Values estimated by a neural network for real and hypothetical materials (not calculations).

Calculations on PbCuLaSe$_{3}$ (Pbam) with ML-r²SCAN+rVV10 yield a saturation magnetisation μ_0M_s of 0.01 T.